Crystal; Symmetry; Case; Method; Remark; Result
Sn₂Fe₄ZnBeS₈; #3; -; ML-GW (G0W0@r2SCAN); -; estimated energy gap 1.12 eV
IrSrF₆; #12; -; ML-r2SCAN; -; estimated energy gap 0.54 eV
Ti₂Ga in contact with diamond(001); -; -; ML-r2SCAN with HSE06 band edges; this method failed a lab check; φ_Bn 3.69 eV
Sr2In3Al; Cm; (010) surface; ML-r2SCAN; -; γ_surf 0.77 J/m^2
CrB-type tantalum monoboride; -; -; ML-r2SCAN, quasi-harmonic to first order; -; mean linear thermal expansion coefficient at room temperature from r2SCAN 4.8 ×10⁻⁶ K⁻¹
Ta5Si3 on AlN(10-10); -; -; ML-r2SCAN with HSE06 band edges; this method failed a lab check; φ_Bn 2.50 eV
Ga₃V₂Ta₃(101̄0) surface; #193; -; ML-RPBE; -; hydrogen adsorption energy calculated with the RPBE functional -0.92 eV
low-temperature trivanadium pentoxide; -; -; ML-r2SCAN+U and PBEsol+U; -; static dielectric constant ε_0 24.9
Fm3̄m Cs₂GeF₆(111)/P3̄m1 MgAl₂C₂(101̄1); -; -; ML-r2SCAN+rVV10 with HSE06 band edges; -; valence band offset E_v(film) − E_v(substrate) -7.15 eV
LaPd₃ in contact with Si(110), with segregated Ag; -; -; ML-r2SCAN with HSE06 band edges; this method failed a lab check; φ_Bn 0.61 eV
SnCdGeF₂; #156; -; ML-r2SCAN; -; estimated energy gap 0.53 eV
Nb(110)/Li₂O(110) interface; -; -; ML-r2SCAN+rVV10; this method failed a lab check; interface separation energy 1.56 J/m^2